Machine-learning estimates, not calculations

a Cu₃Sn (001)/Mg (0001) junction was studied in ML-predicted r²SCAN+rVV10, where its W_sep equals 1.6 J/m². Fm-3m ScSe(100) on Pm-3m ZrIr3(100) was studied in ML-predicted r²SCAN+rVV10, where its W_sep equals 3.34 J/m². Within ML-predicted r²SCAN+rVV10, a ZnP₂ (001)/HfGeO₄ (001) junction is found to have a W_sep of 0.83 J/m². Within ML-predicted r²SCAN+rVV10, a SrNb₄O₆ (001)/LuS (100) junction is found to have a W_sep of 1.58 J/m². Within ML-predicted r²SCAN+rVV10, Fm-3m Cu(111) on P21/m ZrTe3(001) is found to have a W_sep of 1.23 J/m². a Ti₃AlN (110)/Cr₂AlC (10-10) junction was studied in ML-predicted r²SCAN+rVV10, where its W_sep equals 3.48 J/m². Within ML-predicted r²SCAN+rVV10, Pm-3m KMgH3(110) on R-3m BaSiF6(11-20) is found to have a W_sep of 0.41 J/m². Within ML-predicted r²SCAN+rVV10, a hexagonal C (0001)/VN (100) junction is found to have a W_sep of 0.43 J/m².